## BaBiCl9Ru [Cm, No. 8]
ML-r2SCAN+rVV10 results
predicted Eg: 0.62 eV